# Neural-network predictions for real and hypothetical materials

| Compound | Theory | Remark | Work of separation [J/m²] |
|---|---|---|---|
| interface between Pt3Sn (111) and TiAl-terminated Ti3AlC (001) | ML-r2SCAN+rVV10 | this method failed a lab check | 3.88 |
| K(110) on LaInO3(100) (orthorhombic perovskite structure) | ML-r2SCAN+rVV10 | this method failed a lab check | 0.83 |
| interface between Fe (110) and B-terminated VB2 (0001) | ML-r2SCAN+rVV10 | this method failed a lab check | 5.05 |
| interface between Pd (111) and B-terminated MoB2 (0001) | ML-r2SCAN+rVV10 | this method failed a lab check | 3.86 |